## monoclinic Sc2Be5Sb3Ir5Se10 in Pc
ML-r2SCAN+rVV10 results
direction-averaged phonon thermal conductivity of the isotopically pure crystal at 300 K from the Boltzmann transport equation with r2SCAN: 5.8 W/mK

## orthorhombic Na2SnS3 in Cmc21
ML-r²SCAN results
direction-averaged phonon thermal conductivity of the isotopically pure crystal at 300 K from the Boltzmann transport equation with r2SCAN: 1.44 W/mK

## monoclinic Sc2Al4VCd2O12 in Cm, temperature: 300 K
ML-r2SCAN+U results
κ_L (isotopically pure): 7.8 W/mK

## orthorhombic dicalcium germanide in Pnma
ML-r²SCAN results
direction-averaged phonon thermal conductivity of the isotopically pure crystal at 300 K from the Boltzmann transport equation with r2SCAN: 1.82 W/mK

## monoclinic HgSn3Se4 in P21/m, temperature: 300
ML-r2SCAN+rVV10 results
direction-averaged phonon thermal conductivity of the isotopically pure crystal at 300 K from the Boltzmann transport equation with r2SCAN: 0.71 W/mK

## orthorhombic Zn3MoO6 in Pna21, temperature: 300 K
ML-r²SCAN results
κ_L (isotopically pure): 1.52 W/mK

## orthorhombic Cs4Te3 in Pnnm
ML-r²SCAN results
direction-averaged phonon thermal conductivity of the isotopically pure crystal at 300 K from the Boltzmann transport equation with r2SCAN: 0.294 W/mK

## orthorhombic Al14Ga7O6F51 in Fmmm, temperature: 300 K
ML-r²SCAN results
κ_L (isotopically pure): 6.6 W/mK